Estimates for ideal, clean interfaces

With estimated r²SCAN+rVV10, we obtain for Pnnm NiSb2(010) on an I4/mcm V5Si3(110) substrate a work of separation per unit area of 2.66 J/m2.

With estimated r²SCAN+rVV10, we obtain for Immm Nb3B4(001) on Pm-3m Na3OCl(100) (remark: this method failed a lab check: work of separation) a work of separation per unit area of 2.12 J/m2.